Approximate values: calculated results with some random noise added.

Within the approximate HSE06+SOC approximation, the electron barrier from the first layer into the second for the AlAs₁₋ₓSbₓ (x = 0.375)/InₓGa₁₋ₓAs (x = 0.625) heterojunction grown on InP(001) takes the value -0.94 eV.
With the approximate HSE06+SOC functional, the electron barrier from the first layer into the second for the In₀.₂₅Ga₀.₇₅As₀.₈₁₂₅P₀.₁₈₇₅/GaAs heterojunction grown on GaAs(110) works out to about -0.02 eV.
Modelling PbTiO3/K0.5Na0.5NbO3 on Ba0.5Sr0.5TiO3(001) (remark: this method failed a lab check: barrier for electrons) with approximate dielectric-dependent hybrid+SOC, one finds that the electron barrier from the first layer into the second is about -0.51 eV.
Checked the approximate dielectric-dependent hybrid+SOC electron barrier from the first layer into the second for SrHf0.25Ti0.75O3/K0.5Ag0.5NbO3 on K0.5Ag0.5NbO3(001) (remark: this method failed a lab check: barrier for electrons) and got about -0.7 eV.
Within the approximate HSE06+SOC approximation, the electron barrier from the first layer into the second for the InₓAl₁₋ₓP (x = 0.0625)/AlAs₁₋ₓPₓ (x = 0.8125) heterojunction grown on GaP(001) takes the value 0.1 eV.
Next is LaAl0.25Sc0.75O3/K0.5Ag0.5NbO3 on LaAl0.25Sc0.75O3(001) (remark: this method failed a lab check: barrier for electrons), where approximate dielectric-dependent hybrid+SOC puts the electron barrier from the first layer into the second at about -3.1 eV.
